Machine-learning estimates, not calculations

crystal	method	remark	result
I4/m Nb5Se4(110) on Pm-3m YZn(100)	surrogate r2SCAN+rVV10	-	work of separation per unit area 2 J m-2
Fm3̄m sodium hydride (100) covered by Fm3̄m nickel(100)	surrogate r2SCAN+rVV10	this method failed a lab check: work of separation	work of separation per unit area 1.5 J m-2
Fm3̄m terbium arsenide (100) covered by P6̄m2 tantalum nitride (112̄0)	surrogate r2SCAN+rVV10	-	work of separation per unit area 2.2 J m-2
Fm3̄m aluminum(110) covered by P6̄2m Pt₂Ge(101̄0)	surrogate r2SCAN+rVV10	-	work of separation per unit area 3.5 J m-2
Fm3̄m potassium oxide (111) covered by P2₁ ditellurium pentoxide (100)	surrogate r2SCAN+rVV10	-	work of separation per unit area 1 J m-2
I4₁md tantalum phosphide (001) covered by P6₃/m Nb₃S₄(112̄0)	surrogate r2SCAN+rVV10	-	work of separation per unit area 2.7 J m-2
I4̄ Zr₃Te(101) covered by Fm3̄m triiron aluminide (110)	surrogate r2SCAN+rVV10	-	work of separation per unit area 2.5 J m-2
Pnma dinickel silicide (001) covered by Imma BaAg₂(121)	surrogate r2SCAN+rVV10	-	work of separation per unit area 2.1 J m-2
P63/mmc Co(10-10) on P63/mmc Tc(10-11)	surrogate r2SCAN+rVV10	-	work of separation per unit area 5 J m-2
Cmcm SrSn(010) covered by Fd3̄m dititanium carbide (111)	surrogate r2SCAN+rVV10	-	work of separation per unit area 1.7 J m-2
Fm3̄m nickel(100) covered by I4/mmm Gd₂BiO₂(101)	surrogate r2SCAN+rVV10	-	work of separation per unit area 2 J m-2
Fm-3m LiCl(100) on P-3m1 Tm2O2S(01-11)	surrogate r2SCAN+rVV10	-	work of separation per unit area 0.7 J m-2
Pmmn ruthenium diboride (001) covered by Im3̄m vanadium(100)	surrogate r2SCAN+rVV10	-	work of separation per unit area 5.5 J m-2
P2₁/c tricalcium tungstate (001) covered by Fm3̄m strontium oxide (100)	surrogate r2SCAN+rVV10	-	work of separation per unit area 0.9 J m-2
Fddd scandium(III) selenide (001) covered by P6₂22 niobium disilicide (101̄0)	surrogate r2SCAN+rVV10	this method failed a lab check: work of separation	work of separation per unit area 1.5 J m-2
Pnma cobalt monoboride (210) covered by P4/mmm titanium aluminide (001)	surrogate r2SCAN+rVV10	-	work of separation per unit area 5.2 J m-2
Fm3̄m nickel(111) covered by Pnma Ru₄Si₃(001)	surrogate r2SCAN+rVV10	-	work of separation per unit area 4 J m-2
Ibam Ti₆Ge₅(110) covered by Pm3̄m YbIn(110)	surrogate r2SCAN+rVV10	-	work of separation per unit area 2.3 J m-2
C2/m niobium diantimonide (201̄) covered by Fd3̄m bismuth ruthenate (100)	surrogate r2SCAN+rVV10	-	work of separation per unit area 1.3 J m-2
P6₃/mmc manganese antimonide (101̄0) covered by I4/mcm copper dialuminide (110)	surrogate r2SCAN+rVV10	-	work of separation per unit area 1.5 J m-2
I4̄2d zinc tin antimonide (100) covered by Fm3̄m erbium arsenide (100)	surrogate r2SCAN+rVV10	this method failed a lab check: work of separation	work of separation per unit area 0.5 J m-2
F4̄3m indium arsenide (111)A covered by P3̄m1 MgAl₂C₂(0001)	surrogate r2SCAN+rVV10	-	work of separation per unit area 0.7 J m-2
P4/mmm potassium tetrachloroplatinate (001) covered by Pm3̄n niobium-germanium(110)	surrogate r2SCAN+rVV10	this method failed a lab check: work of separation	work of separation per unit area 1.7 J m-2
I4̄2d silver aluminum selenide (101) covered by P6₃/mmc magnesium(0001)	surrogate r2SCAN+rVV10	this method failed a lab check: work of separation	work of separation per unit area 1 J m-2
Fm-3m ScAs(100) on I4/mmm NbGa3(001)	surrogate r2SCAN+rVV10	-	work of separation per unit area 2.2 J m-2
P4̄2₁c Pd₄Se(001) covered by C2/m niobium diantimonide (201̄)	surrogate r2SCAN+rVV10	-	work of separation per unit area 2.8 J m-2
calcium(001) bonded to rock salt-type tantalum carbide (110)	surrogate r2SCAN+rVV10	this method has passed no lab check, and failed one on pairs that react	interface separation energy 3.1 J m-2
P6/mmm YSi2(10-10) on R-3m Ti8C5(01-12)	surrogate r2SCAN+rVV10	-	work of separation per unit area 3 J m-2
Pnma gadolinium orthogallate (001) covered by Im3̄m potassium(100)	surrogate r2SCAN+rVV10	this method failed a lab check: work of separation	work of separation per unit area 0.7 J m-2
Fd-3m YNi2(100) on Fd-3m LaNi2(110)	surrogate r2SCAN+rVV10	-	work of separation per unit area 2.9 J m-2
copper(111) bonded to Sr-terminated orthorhombic perovskite-type strontium zirconate (010)	surrogate r2SCAN+rVV10	this method failed a lab check: a work of adhesion's change between two substrates	interface separation energy 1.2 J m-2
R3̄ Mo₃Te₄(011̄2) covered by P3̄m1 zirconium ditelluride (0001)	surrogate r2SCAN+rVV10	-	work of separation per unit area 0.2 J m-2